Neural-network predictions for known or invented materials (not simulated directly).

YB2 on AlGaSb2(001)
functional: ML-DFT-r2SCAN
γ_int: 0.65 J/m^2